Neural-network predictions for known or invented materials:

When amorphous La0.6Al0.4O1.09N0.27 on monolayer MoTe2 is calculated with ML-r²SCAN with hybrid band edges (remark: a learned potential made the glass; this method failed a lab check), the electron barrier is 2.46 eV.

When amorphous 47.1SiO2·16.3Al2O3·14.4B2O3·22.2CaO is calculated with ML-DFT-r2SCAN (remark: a learned potential made the glass), the static dielectric constant is 6.12.

We ran ML-DFT-r2SCAN on Mg15Sc2In6Co3Sn4 (Pccm) and found that its formation energy is -0.17 eV per atom.

We ran ML-DFT-r2SCAN on Mg2CdHgS4 (Pm) and found that its static dielectric constant is 9.6.

When interstitial Ca in calcium orthogermanate (#14) (in the growth limit that most favours this defect) is calculated with ML-r²SCAN with HSE06 band edges (remark: further charges may be stable), the formation energy with Fermi level in mid gap is 2.54 eV.

We ran ML-DFT-r2SCAN on CaP2 (#14) and found that its hole mass is 0.74 m_e.

We ran ML-r²SCAN+rVV10 on Rb2BIrC8N8 (#6) and found that its hole mass is 8.1 m_e.

When Si37C35 (#156) is calculated with ML-r²SCAN+rVV10, the formation energy is -0.25 eV per atom.

When Li4CuNi3(PO4)4 (P-1) is calculated with ML-r²SCAN+U, the hole mass is 11.7 m_e.

When amorphous 73HfO2·21SiO2·6SrO is calculated with ML-r²SCAN+rVV10 (remark: a learned potential made the glass), the Young's modulus is 120 GPa.

We ran ML-r²SCAN+U on Ba(VO)2(AsO4)2 (Cc) and found that its bulk modulus is 81 GPa.

We ran ML-DFT-r2SCAN on Ca3AlIn4N7 (#47) and found that its hole mass is 0.91 m_e.

We ran ML-r²SCAN+rVV10 on La6AsN5 (#12) and found that its bulk modulus is 111 GPa.

We ran ML-DFT-PBEsol on gadolinium tritelluride (#63) and found that its formation energy is -0.95 eV per atom.

When Cu2PuCl6 (#14) is calculated with ML-r²SCAN+U+rVV10, the shear modulus is 9.8 GPa.

We ran ML-DFT-r2SCAN on K2MgZnGa6P8 (Pnnm) and found that its mean lattice thermal conductivity with one isotope of each element at 300 K by the Boltzmann equation in r2SCAN is 4.0 W/(m K).